Output of a DFT surrogate for known or invented materials (not simulated directly).

With ML-HSE06, we obtain for Mg5ZnHg2Te6S2 (P-1) an estimated band gap of 2.07 eV. Calculations on Sr4BiNO (P2_1) with ML-HSE06 yield an electronic permittivity of 6.64. Calculations on La2(CN2)3 (C2/c) with ML-r2SCAN+rVV10 yield an estimated band gap of 3.21 eV. Calculations on the (001) surface of BaSb3 (C2/m) with ML-RPBE yield an adsorption energy of H by RPBE of 0.59 eV. Calculations on a neutral N vacancy in LiCrTi2N4 (Imma) (N-rich) with ML-r2SCAN+D4 yield a defect formation energy of 1.52 eV. Calculations on NiSb2 (110)/BP (110), coincidence cell 3 with ML-r2SCAN+rVV10 (remark: this method failed a lab check) yield a work of separation of 1.49 J/m². Calculations on amorphous La48Sr24Zr20Si8 oxide with ML-r2SCAN+rVV10 (remark: a learned potential made the glass) yield a formation energy of -3.55 eV/atom. With an ML model of a dielectric-dependent hybrid with spin–orbit coupling, we obtain for the β-Al0.25In0.25Ga1.5O3/β-Ga1.5Al0.5O3 heterojunction, pseudomorphic on β-Sc2O3(010) (remark: this method failed a lab check) an electron barrier from the first layer into the second of 0.48 eV. Calculations on Rb2TiMoN4 (I-4) with ML-r2SCANh (remark: without LO-TO splitting) yield a top optical phonon of 969 cm-1. Calculations on La on the Co site in La6CoSn2S14 (P3) with ML-r2SCAN+rVV10 with HSE06 band edges (remark: further charges may be stable) yield a transition level above valence band (+1/0) of 2.09 eV. Calculations on amorphous Co67B11Fe22 with ML-r2SCAN (remark: a learned potential made the glass; the modulus is about 15% above a fully relaxed glass's) yield a Young's modulus of 164 GPa. With ML-r2SCAN, we obtain for a neutral Pt monovacancy in NiPt2Al (Pnma) (platinum-rich environment) a defect formation energy of 1.62 eV. With ML-r2SCAN, we obtain for amorphous La oxynitride with 22% N (remark: a learned potential made the glass) a static dielectric constant of 27.4. With ML-r2SCAN, we obtain for a single Cr ↔ Co site swap in Cr9Co7As8 (Fm-3m) (charge: 0) an energy to exchange two nearby atoms of 0.88 eV. Calculations on ZnGa3Cu2Pd (P4/nmm) with ML-r2SCAN yield a plasma frequency of 7.10 eV. With ML-r2SCAN, we obtain for Nb5Fe10Rh9 (Cmmm) a plasma frequency of 2.94 eV. With ML-HSE06, we obtain for Na3GaP2 (Ibam) an electronic permittivity of 6.33. With ML-r2SCAN+rVV10, we obtain for Ba2IrWN (P4/mmm) a shear modulus of 36.6 GPa. With ML-r2SCAN+rVV10, we obtain for amorphous As18Ge15Sb23Se44 (remark: a learned potential made the glass) a density of 4.96 g/cm³. With ML-r2SCAN+rVV10, we obtain for ScVO4 (101)/CuGaS2 (101) (remark: this method failed a lab check) a work of separation of 0.71 J/m². With ML-r2SCAN+rVV10, we obtain for a neutral La monovacancy in La4AlTe3 (Amm2) (lanthanum-rich environment) a defect formation energy of 2.36 eV. With ML-r2SCAN on a learned potential's paths, we obtain for Al_i migration in YbTi2Al20 (Fd-3m) (path: the easiest) a migration barrier of 0.41 eV. Calculations on the (001) surface of MnGa4 (I4/mmm) with ML-RPBE yield an adsorption energy of O by RPBE of 0.05 eV. Calculations on HfFeSb(10-11) (P-62m) with ML-r2SCAN yield a surface energy of 1.20 J/m2. With ML-r2SCAN+rVV10, we obtain for a neutral O monovacancy in As3O (R3m) (oxygen-rich environment) a defect formation energy of 2.15 eV. Calculations on BaCa3O4 (Pm-3m) with ML-r2SCAN+rVV10, without spin-orbit coupling, over all directions yield a mean electron mass of 0.57 m_e. With ML-r2SCAN, we obtain for Ag3CrF6 (P2_1/c) a mean electron mass of 0.57 m_e. Calculations on Nb7V6 (R-3m) with ML-r2SCAN yield a bulk modulus of 178 GPa. With ML-r2SCAN+rVV10, we obtain for Ag2ZnSiTe4 (I-4) a bulk modulus of 50.0 GPa. With ML-r2SCAN with HSE06's shift, we obtain for amorphous Zr24Ga15Se61 (remark: a learned potential made the glass; this method failed a lab check) an estimated Tauc gap of 1.87 eV. Calculations on Zr2Co12As7 (P-6) with ML-r2SCAN yield an energy of formation of -0.34 eV/atom. Calculations on a-Ta0.6Ti0.4O2.3 on Si with ML-r2SCAN with hybrid band edges (remark: a learned potential made the glass; this method failed a lab check) yield an electron barrier of 0.39 eV.